Surrogate-model predictions

1. beta-Si3N4, complex of an Y_Si substitution and a manganese atom at an interstitial site: surrogate HSE06 (remark: shallow levels aren't counted) transition level for +2/+1 relative to the VBM 0.9 eV
2. HfO2, As_O bound to a nearest-neighbour O vacancy [+1], monoclinic: surrogate r2SCAN kinetic barrier to long-range diffusion 2.88 eV